ML estimates for materials that may not exist

We ran ML-HSE06 on a (10-10) slab of bismuth trifluoride (BiF₃) (space group R-3c, no. 167) (from the bulk band edges) and found that its ionization energy is 7.87 eV.
We ran ML-r2SCAN+U on GaNa₂IO₆(001) (space group P2₁/c, no. 14) (from the bulk band edges) and found that its ionization energy is 6.05 eV.
When La₄SrON₄(231) (space group I4/m, no. 87) (from the bulk band edges) is calculated with ML-r2SCAN+U, the ionization energy is 2.69 eV.
We ran ML-HSE06 on SnBeK₂Te₄(001) (space group I-42m, no. 121) (from the bulk band edges) and found that its ionization energy is 4.12 eV.
When Dy₁₀Si₃C₂O₂₅(11-1) (space group C2/c, no. 15) (from the bulk band edges) is calculated with ML-HSE06 (remark: 4f levels left out), the ionization energy is 7.35 eV.
When the (100) surface of ScSbO4 (space group Pbcn) (from the bulk band edges) is calculated with ML-r2SCAN, the ionization energy is 7.77 eV.
When SnB₄Te₇(010) (space group Pmn2₁, no. 31) (from the bulk band edges) is calculated with ML-r2SCAN, the ionization energy is 4.56 eV.
We ran ML-HSE06 on CdMgC₂O₆(01-12) (space group R-3, no. 148) (from the bulk band edges) and found that its ionization energy is 8.92 eV.
When Ti₃Ac₄O₁₂(0001) (space group R-3, no. 148) (from the bulk band edges) is calculated with ML-HSE06, the ionization energy is 5.88 eV.
We ran ML-r2SCAN+U on CrFe₄LiO₈(71-2) (space group C2/m, no. 12) (from the bulk band edges) and found that its ionization energy is 5.94 eV.
We ran ML-r2SCAN on the (11-2) surface of Gd3C2S8Br (space group C2/c) (from the bulk band edges) and found that its ionization energy is 6.33 eV.
When VZrCuO₄(111) (space group Cmcm, no. 63) (from the bulk band edges) is calculated with ML-r2SCAN+U, the ionization energy is 4.36 eV.
We ran ML-r2SCAN on TaSnGaS₅(010) (space group P2₁/c, no. 14) (from the bulk band edges) and found that its ionization energy is 5.80 eV.
We ran ML-HSE06 on GaMg₂PN₄(010) (space group Pmn2₁, no. 31) (from the bulk band edges) and found that its ionization energy is 4.93 eV.
We ran ML-r2SCAN+U on the (100) surface of Tl4PbPu3O12 (space group Im-3m) (from the bulk band edges) and found that its ionization energy is 5.03 eV.
When WTa₂TiTl₂O₁₁(15-1) (space group C2/c, no. 15) (from the bulk band edges) is calculated with ML-r2SCAN, the ionization energy is 6.89 eV.
We ran ML-r2SCAN on ZnMgTeSe(11-20) (space group R3m, no. 160) (from the bulk band edges) and found that its ionization energy is 5.55 eV.
We ran ML-r2SCAN on a (001) slab of strontium zinc oxide (SrZnO₂) (space group Pnma, no. 62) (from the bulk band edges) and found that its ionization energy is 5.79 eV.
We ran ML-HSE06 on Zn₃Ge₂P₄(010) (space group P2₁/c, no. 14) (from the bulk band edges) and found that its ionization energy is 5.24 eV.
When Mg₆La₃BO₁₂(011) (space group P1, no. 1) (from the bulk band edges) is calculated with ML-HSE06, the ionization energy is 5.95 eV.
When RhLu₂SrO₆(100) (space group P2₁/c, no. 14) (from the bulk band edges) is calculated with ML-r2SCAN, the ionization energy is 3.19 eV.
When the (101) surface of K3CuSi4 (space group Pnma) (from the bulk band edges) is calculated with ML-r2SCAN, the ionization energy is 2.70 eV.
We ran ML-HSE06 on HfScNaO₄(110) (space group Pmc2₁, no. 26) (from the bulk band edges) and found that its ionization energy is 6.75 eV.
We ran ML-HSE06 on Cd₂ZnMgS₄(110) (space group P2₁/c, no. 14) (from the bulk band edges) and found that its ionization energy is 6.90 eV.
We ran ML-HSE06 on the (001) surface of Nd2SeO6 (space group C2/m) (from the bulk band edges) (remark: 4f levels left out) and found that its ionization energy is 6.74 eV.
We ran ML-HSE06 on the (01-12) surface of K2Sm2IrO7 (space group R-3c) (from the bulk band edges) (remark: 4f levels left out) and found that its ionization energy is 4.53 eV.
When TmO₂H₂F(10-1) (space group P2₁/m, no. 11) (from the bulk band edges) is calculated with ML-r2SCAN+rVV10 (remark: 4f levels left out), the ionization energy is 6.61 eV.
We ran ML-HSE06 on the (010) surface of Ag2CdSnTe4 (space group Pc) (from the bulk band edges) and found that its ionization energy is 5.45 eV.
We ran ML-HSE06 on GaPtHfLi(211) (space group F-43m, no. 216) (from the bulk band edges) and found that its ionization energy is 4.04 eV.
When a (110) slab of gallium(III) sulfide (Ga₂S₃) (space group I4₁md, no. 109) (from the bulk band edges) is calculated with ML-HSE06, the ionization energy is 6.72 eV.
We ran ML-r2SCAN on the (10-12) surface of CaAl(BO3)F2 (space group P-62c) (from the bulk band edges) and found that its ionization energy is 8.20 eV.
We ran ML-HSE06 on the (10-3) surface of Mg11Cu2Sb8 (space group P-1) (from the bulk band edges) and found that its ionization energy is 4.29 eV.